Rough figures, taken from calculations and perturbed at random.

Applied to the F$_\text{i}$-Cd$_\text{Ga}$ complex in GaN (remark: Cd_Ga–F_i(+1) can rearrange into a lower defect; Cd_Ga–F_i can rearrange into a lower defect), approximate HSE06 gives the donor level (+1/0) below E$_{c}$ as about 2.73 eV.
Method: approximate HSE06; property: acceptor level (0/-1) below E$_{c}$; structure: the Va$_\text{S}$-N$_\text{S}$ complex in 2H-MoS$_{2}$; value: 0.6 eV.
Estimated double donor level (+2/+1) below E$_{c}$ for the Sr$_\text{Hf}$-N$_\text{O}$ complex in polar orthorhombic HfO$_{2}$ (Pca2$_{1}$) (approximate HSE06): 4.30 eV.
We report the approximate HSE06 transition level (+1/-1) below E$_{c}$ for the Ti$_\text{Ga}$-C$_\text{O}$ complex in beta-Ga$_{2}$O$_{3}$ (C2/m) as about 0.8 eV.
If approximate HSE06 is used for the P$_\text{C}$-P$_\text{C}$ complex in C (Fd-3m) (remark: P_C–P_C(-1) has rearranged away from the named sites; the host may rearrange around P_C–P_C(-1); P_C–P_C(-2) has rearranged away from the named sites; the host may rearrange around P_C–P_C(-2)), the resulting double acceptor level (-1/-2) below E$_{c}$ is about 0.50 eV.
With approximate HSE06, the double acceptor level (-1/-2) below E$_{c}$ for the Hf$_\text{Al}$-Hf$_\text{Al}$ complex in AlN is 0.0 eV.
